Estimates for ideal, clean interfaces

ML-predicted r2SCAN+rVV10 run on P4/mbm V₃B₂ (100) on a Fddd SrN₆ (001) substrate (remark: this method failed a lab check: work of separation) finished: ideal work of separation (W_sep) = 2.49 J m-2
ML-predicted r2SCAN+rVV10 run on Fd-3m HfMo₂ (110) on a Cc Cu₂SnS₃ (010) substrate (remark: this method failed a lab check: work of separation) finished: ideal work of separation (W_sep) = 3.64 J m-2
ML-predicted r2SCAN+rVV10 run on C2/m MgV2O6(001) on Fm-3m AgCl(110) finished: ideal work of separation (W_sep) = 0.44 J m-2
ML-predicted r2SCAN+rVV10 run on P4₁32 Nb₃Al₂C (110) on a P6₃/mcm Zr₅Si₃ (10-10) substrate finished: ideal work of separation (W_sep) = 3.61 J m-2
ML-predicted r2SCAN+rVV10 run on Pnma SrSnO₃ (001) on a Fd-3m Mg₂GeO₄ (110) substrate finished: ideal work of separation (W_sep) = 3.14 J m-2
ML-predicted r2SCAN+rVV10 run on P-6m2 ZrTe (10-10) on a Cmc2₁ BaZnF₄ (110) substrate (remark: this method failed a lab check: work of separation) finished: ideal work of separation (W_sep) = 0.49 J m-2
ML-predicted r2SCAN+rVV10 run on Pnma TiSi (110) on an I4/mmm TiGa₃ (112) substrate finished: ideal work of separation (W_sep) = 2.53 J m-2
ML-predicted r2SCAN+rVV10 run on Fd-3m TiW (100) [bcc (100)] on a P-3m1 HfS₂ (0001) substrate (remark: this method failed a lab check: work of separation) finished: ideal work of separation (W_sep) = 2.02 J m-2
ML-predicted r2SCAN+rVV10 run on P63/mmc AuSn(0001) on I4/m Hf5Te4(110) finished: ideal work of separation (W_sep) = 1.36 J m-2
ML-predicted r2SCAN+rVV10 run on P6₃/mmc SrCuAs (0001) on a P6₃/mmc Li₃P (10-10) substrate finished: ideal work of separation (W_sep) = 1.15 J m-2
ML-predicted r2SCAN+rVV10 run on R-3m Sr₂NI (11-20) on a Pnma SnS (100) substrate finished: ideal work of separation (W_sep) = 0.63 J m-2
ML-predicted r2SCAN+rVV10 run on P6₃/mmc Nb₄AlC₃ (0001) on a R-3m NaScO₂ (0001) substrate (remark: this method failed a lab check: work of separation) finished: ideal work of separation (W_sep) = 0.64 J m-2
ML-predicted r2SCAN+rVV10 run on I4/mmm Pr₂O₂Te (101) on a P6₃/mmc Sc₂O₂S (0001) substrate finished: ideal work of separation (W_sep) = 0.53 J m-2
ML-predicted r2SCAN+rVV10 run on Pmmn Ag3Sn(001) on R-3m CuGaO2(01-12) (remark: this method failed a lab check: work of separation) finished: ideal work of separation (W_sep) = 0.81 J m-2
ML-predicted r2SCAN+rVV10 run on Cmcm SrSn (010) on a P6/mmm LaGa₂ (0001) substrate finished: ideal work of separation (W_sep) = 1.3 J m-2
ML-predicted r2SCAN+rVV10 run on Fm-3m Rh₂P (110) on a Fm-3m NaI (110) substrate (remark: this method failed a lab check: work of separation) finished: ideal work of separation (W_sep) = 0.65 J m-2
ML-predicted r2SCAN+rVV10 run on interface between Co (0001) and polar orthorhombic hafnia-structured HfO₂ (100) (remark: this method failed a lab check: a work of adhesion's change between two substrates) finished: separation work = 1.44 J m-2
ML-predicted r2SCAN+rVV10 run on P4₂/ncm AuBr (001) on a Fm-3m KI (110) substrate finished: ideal work of separation (W_sep) = 0.15 J m-2
ML-predicted r2SCAN+rVV10 run on Cmcm ScGe (001) on a Cmcm ZrSi₂ (001) substrate finished: ideal work of separation (W_sep) = 2.03 J m-2
ML-predicted r2SCAN+rVV10 run on Pnma Cr₃C₂ (001) on a P6₃/mmc V₂GaC (10-10) substrate finished: ideal work of separation (W_sep) = 3.29 J m-2
ML-predicted r2SCAN+rVV10 run on P6₃/mmc WSe₂ (0001) on a P4/nmm BaHI (001) substrate finished: ideal work of separation (W_sep) = 0.19 J m-2
ML-predicted r2SCAN+rVV10 run on Pm-3m ScRh₃ (110) on a P2₁/m HfSe₃ (001) substrate (remark: this method failed a lab check: work of separation) finished: ideal work of separation (W_sep) = 2.32 J m-2
ML-predicted r2SCAN+rVV10 run on F-43m ZnTe (110) on a F-43m BeS (110) substrate finished: ideal work of separation (W_sep) = 0.17 J m-2
ML-predicted r2SCAN+rVV10 run on P6₃/mmc Ta₃AlC₂ (0001) on a Fm-3m ThGe (100) substrate finished: ideal work of separation (W_sep) = 3.24 J m-2